Within ML-r2SCAN with hybrid band edges, the interface between Ta0.6Sc0.4O2.1 and GaN (remark: a learned potential made the glass; this method failed a lab check) is found to have a conduction band offset (barrier for electrons) of 1.56 eV. the interface between Lu0.9Ti0.1O1.55 and Ga2AsP was studied in ML-r2SCAN with hybrid band edges (remark: a learned potential made the glass; this method failed a lab check), where its conduction band offset (barrier for electrons) equals 1.50 eV. the interface between Hf0.8Ga0.2O1.9 and Si was studied in ML-r2SCAN with hybrid band edges (remark: a learned potential made the glass; this method failed a lab check), where its conduction band offset (barrier for electrons) equals 1.33 eV. the interface between Y0.8Hf0.2O1.6 and Ge was studied in ML-r2SCAN with hybrid band edges (remark: a learned potential made the glass; this method failed a lab check), where its conduction band offset (barrier for electrons) equals 2.58 eV. Within ML-r2SCAN with hybrid band edges, the interface between Nd2O3 and Ge7Sn (remark: a learned potential made the glass; this method failed a lab check; 4f levels left out) is found to have a conduction band offset (barrier for electrons) of 2.82 eV. Within ML-r2SCAN with hybrid band edges, amorphous Si0.7Ca0.3O1.7 on Ge (remark: a learned potential made the glass; this method failed a lab check) is found to have a conduction band offset (barrier for electrons) of 3.81 eV. Within ML-r2SCAN with hybrid band edges, the interface between La0.6Al0.4O1.5 and Ge (remark: a learned potential made the glass; this method failed a lab check) is found to have a conduction band offset (barrier for electrons) of 2.95 eV. the interface between B0.6Ga0.4O1.5 and InP was studied in ML-r2SCAN with hybrid band edges (remark: a learned potential made the glass; this method failed a lab check), where its conduction band offset (barrier for electrons) equals 2.66 eV. Within ML-r2SCAN with hybrid band edges, amorphous Al0.5Y0.5O1.27C0.32 on GaN (remark: a learned potential made the glass; this method failed a lab check) is found to have a conduction band offset (barrier for electrons) of 1.73 eV. Within ML-r2SCAN with hybrid band edges, the interface between La0.7B0.3O1.5 and SiGe (remark: a learned potential made the glass; this method failed a lab check) is found to have a conduction band offset (barrier for electrons) of 2.60 eV. the interface between TaTbO4 and Si was studied in ML-r2SCAN with hybrid band edges (remark: a learned potential made the glass; this method failed a lab check; 4f levels left out), where its conduction band offset (barrier for electrons) equals 1.19 eV. the interface between Y0.9Tm0.1O1.5 and Ge7Sn was studied in ML-r2SCAN with hybrid band edges (remark: a learned potential made the glass; this method failed a lab check; 4f levels left out), where its conduction band offset (barrier for electrons) equals 2.90 eV.